According to an ML model of a dielectric-dependent hybrid + SOC, β-AlIn0.25Ga0.75O3/β-Ga2O3 on β-Al1.5Ga0.5O3(−201) (remark: this method failed a lab check) has an electron barrier from the first layer into the second of -0.60 eV.
According to an ML model of a dielectric-dependent hybrid + SOC, K0.5Na0.5Ta0.75Sb0.25O3/LaGa0.5In0.5O3 on NdGaO3(001) (remark: this method failed a lab check) has an electron barrier from the first layer into the second of 1.48 eV.
At the ML model of a dielectric-dependent hybrid + SOC level, Ba0.5Pb0.5ZrO3/LaSc0.25In0.75O3 on Ba0.5Sr0.5Hf0.75Sn0.25O3(001) (remark: this method failed a lab check) shows an electron barrier from the first layer into the second of 0.79 eV.
According to an ML model of a dielectric-dependent hybrid + SOC, the interface of Ca0.5Pb0.5HfO3 with PbHfO3 (substrate: Sr0.5Ca0.5HfO3(001)) (remark: this method failed a lab check) has an electron barrier from the first layer into the second of -1.27 eV.
At the ML model of a dielectric-dependent hybrid + SOC level, LaYO3/BiInO3 on KTa0.75Nb0.25O3(001) (remark: this method failed a lab check) shows an electron barrier from the first layer into the second of -2.51 eV.
At the ML model of a dielectric-dependent hybrid + SOC level, K0.5Na0.5TaO3/KTaO3 on BiScO3(001) (remark: this method failed a lab check) shows an electron barrier from the first layer into the second of -0.12 eV.
At the ML model of a dielectric-dependent hybrid + SOC level, BaTiO3/SrHfO3 on Sr0.5Pb0.5Zr0.5Ti0.5O3(001) (remark: this method failed a lab check) shows an electron barrier from the first layer into the second of 2.40 eV.
According to an ML model of a dielectric-dependent hybrid + SOC, the interface of β-Al0.25In0.25Ga1.5O3 with β-Al0.5Ga1.5O3 (substrate: β-Ga2O3(001)) (remark: this method failed a lab check) has an electron barrier from the first layer into the second of 0.37 eV.
At the ML model of a dielectric-dependent hybrid + SOC level, the interface of Ba0.5Sr0.5Sn0.5Ti0.5O3 with SrHf0.25Ti0.75O3 (substrate: SrZr0.5Sn0.5O3(001)) (remark: this method failed a lab check) shows an electron barrier from the first layer into the second of -0.97 eV.
According to an ML model of a dielectric-dependent hybrid + SOC, the interface of K0.5Na0.5TaO3 with PbTiO3 (substrate: SrSnO3(001)) (remark: this method failed a lab check) has an electron barrier from the first layer into the second of -0.31 eV.
At the ML model of a dielectric-dependent hybrid + SOC level, BiAl0.75Sc0.25O3/AgSbO3 on LSAT(001) (remark: this method failed a lab check) shows an electron barrier from the first layer into the second of -2.10 eV.
According to an ML model of a dielectric-dependent hybrid + SOC, the interface of β-Al0.5In0.5GaO3 with β-Al1.5In0.25Ga0.25O3 (substrate: β-Al1.25Ga0.75O3(001)) (remark: this method failed a lab check) has an electron barrier from the first layer into the second of 1.05 eV.
At the ML model of a dielectric-dependent hybrid + SOC level, β-Al0.75Ga1.25O3/β-Al0.75In0.25GaO3 on β-Al0.75Ga1.25O3(001) (remark: this method failed a lab check) shows an electron barrier from the first layer into the second of -0.26 eV.
According to an ML model of a dielectric-dependent hybrid + SOC, the interface of AgTaO3 with PbTiO3 (substrate: SrGeO3(001)) (remark: this method failed a lab check) has an electron barrier from the first layer into the second of -0.30 eV.
At the ML model of a dielectric-dependent hybrid + SOC level, the interface of YLuO3 with SrSnO3 (substrate: PrAlO3(001)) (remark: this method failed a lab check) shows an electron barrier from the first layer into the second of -2.82 eV.
At the ML model of a dielectric-dependent hybrid + SOC level, the interface of PbSnO3 with NaNbO3 (substrate: LaAl0.75Ga0.25O3(001)) (remark: this method failed a lab check) shows an electron barrier from the first layer into the second of -0.50 eV.
According to an ML model of a dielectric-dependent hybrid + SOC, the interface of β-Al1.25Ga0.75O3 with β-Al1.5In0.5O3 (substrate: β-Al1.25Ga0.75O3(010)) (remark: this method failed a lab check) has an electron barrier from the first layer into the second of -0.66 eV.
According to an ML model of a dielectric-dependent hybrid + SOC, β-AlGaO3/β-Al1.5Ga0.5O3 on β-Al0.75Ga1.25O3(010) (remark: this method failed a lab check) has an electron barrier from the first layer into the second of 0.40 eV.
At the ML model of a dielectric-dependent hybrid + SOC level, KTaO3/Sr0.5Pb0.5Hf0.75Ge0.25O3 on SrTiO3(001) (remark: this method failed a lab check) shows an electron barrier from the first layer into the second of 1.40 eV.
At the ML model of a dielectric-dependent hybrid + SOC level, the interface of Ba0.5Pb0.5ZrO3 with KTa0.75Nb0.25O3 (substrate: BaTiO3(001)) (remark: this method failed a lab check) shows an electron barrier from the first layer into the second of -1.31 eV.
At the ML model of a dielectric-dependent hybrid + SOC level, β-AlGaO3/β-Al0.75In0.5Ga0.75O3 on β-Ga2O3(010) (remark: this method failed a lab check) shows an electron barrier from the first layer into the second of -1.14 eV.
At the ML model of a dielectric-dependent hybrid + SOC level, the interface of SrTiO3 with LuScO3 (substrate: SrSn0.5Ti0.5O3(001)) (remark: this method failed a lab check) shows an electron barrier from the first layer into the second of 3.09 eV.
According to an ML model of a dielectric-dependent hybrid + SOC, the interface of β-Al1.5In0.25Ga0.25O3 with β-Al0.75Ga1.25O3 (substrate: β-AlGaO3(−201)) (remark: this method failed a lab check) has an electron barrier from the first layer into the second of -0.38 eV.
At the ML model of a dielectric-dependent hybrid + SOC level, LaScO3/La0.5Y0.5ScO3 on Y0.5Bi0.5ScO3(001) (remark: this method failed a lab check) shows an electron barrier from the first layer into the second of 0.08 eV.